Surrogate-model predictions

orthorhombic Ti6Ge5(110) on cubic Pt(111) was studied in ML-predicted r²SCAN+rVV10, where its work of separation per unit area equals 4.7 J/m2.
F-43m ErAuSn(110) on P21/c La2SiO5(010) was studied in ML-predicted r²SCAN+rVV10, where its work of separation per unit area equals 1.4 J/m2.
cubic Ag(110) on cubic PrMg(110) was studied in ML-predicted r²SCAN+rVV10, where its work of separation per unit area equals 2 J/m2.
cubic YAg(111) on monoclinic ZnSiO3(100) was studied in ML-predicted r²SCAN+rVV10 (remark: this method failed a lab check: work of separation), where its work of separation per unit area equals 3.2 J/m2.
Within ML-predicted r²SCAN+rVV10, tetragonal MnF2(101) on orthorhombic LaBO3(011) is found to have a work of separation per unit area of 0.8 J/m2.
the NiAl(110)/baddeleyite-type ZrO2(−111) interface was studied in ML-predicted r²SCAN+rVV10 (remark: this method failed a lab check: a work of adhesion's change between two substrates), where its interface separation energy equals 1 J/m2.
Within ML-predicted r²SCAN+rVV10, Pnma Ni2Ge(100) on I4/mmm TiGa3(112) is found to have a work of separation per unit area of 2.7 J/m2.
Within ML-predicted r²SCAN+rVV10, the Cu(001)/Ta2Si(101) interface (remark: this method has passed no lab check, and failed one on pairs that react) is found to have an interface separation energy of 3.7 J/m2.